A fitted model's guesses for materials that may not exist

strontium digallide in P-3m1, #164, (01-11) facet; an ML model of the study of adsorption in HSE06 (starting from r2SCAN's structures); HSE06 adsorption energy of CO -0.62 eV